# Predictions of a model fitted to DFT for known or invented materials

Crystal	Space group	System	Functional	Remark	Result
In$_{0.5}$Al$_{0.1875}$Ga$_{0.3125}$As/In$_{0.125}$Ga$_{0.875}$As$_{0.125}$Sb$_{0.875}$ heterojunction, strained to ZnS$_{0.375}$Te$_{0.625}$ (110)	-	-	ML-HSE06 + SOC	this method failed a lab check	CBM of the second layer relative to the first layer 0.39 eV
RbNaH4	Pnma	-	ML-HSE06 hybrid DFT	-	predicted band gap 4.82 eV
tetragonal CuHfLa$_{2}$Sc	P4/mbm, no. 127	-	ML-r2SCAN meta-GGA	-	ω$_{p}$ 2.88 eV
monoclinic Bi$_{2}$Cs$_{2}$F$_{2}$O$_{9}$Se$_{3}$	Cm, no. 8	F on the O site	ML-r2SCAN with HSE06 band edges	further charges may be stable	(0/+) charge transition level above the VBM 2.20 eV
trigonal In$_{4}$O$_{7}$Rb$_{2}$	P$\bar{3}$1m, no. 162	-	ML-r2SCAN+rVV10	-	compression modulus 111 GPa
α-FeSi2 on AlGaN2(0001)	-	-	ML-r2SCAN with HSE06 band edges	this method failed a lab check	φ$_{Bn}$ 1.53 eV
rhombohedral Ag$_{2}$MgS$_{2}$(0001)	R$\bar{3}$m, no. 166	-	ML-r2SCAN+rVV10	-	ionization potential 5.01 eV
monoclinic La$_{2}$O$_{4}$	C2/m, no. 12	N atom occupying an O lattice site	ML-r2SCAN with HSE06 band edges	further charges may be stable	(0/+) charge transition level above the VBM 2.02 eV
bcc molybdenum	-	dilute Sn dopant	ML-r2SCAN meta-GGA	-	solution energy relative to the elemental solute 0.58 eV
orthorhombic Al$_{2}$BiO$_{6}$Y	Pmn2$_{1}$, no. 31	interstitial H	an ML model of the study of a defect (r2SCAN, against HSE06's band edges, with one trapped carrier's self-interaction removed)	further charges may be stable	E$_{f}$(defect) at E$_{F}$ = (E$_{V}$ + E$_{C}$)/2 for the most favorable chemical potentials 1.68 eV
monoclinic Br$_{3}$CuSn	C2/m, no. 12	-	ML-r2SCAN+rVV10	-	predicted band gap 1.57 eV
rhombohedral BaBrNSr	R3m, no. 160	-	ML-r2SCAN, averaged at 300 K, over all directions	-	⟨m$_{h}$*⟩ 10.2 m_0